Neural-network predictions for materials that may not exist (not first-principles results).

Ag₃Ga₈Si₃ (Immm) by ML-DFT (r2SCAN) => volume-normalized absorption cross section of a small nanosphere in water (700–1350 nm) 2.22 μm²/μm³
GaIrSe₂ (P4̄2₁m) by ML-r²SCAN+rVV10 shifted to the HSE06 gap => limiting efficiency of a 0.5-micrometre-thick solar cell based on the direct absorption spectrum 27.0 %